# Estimates from a network trained on simulations for real and hypothetical materials (not simulated directly)

Compound; Theory; Remark; Ideal work of separation with unrelaxed surfaces [J m⁻²]
largely disordered NiIr on amorphous Al2O3; ML-r²SCAN; a learned potential made the glass; 1.6
a-SiO2/crystalline VN interface; ML-r²SCAN; a learned potential made the glass; 0.8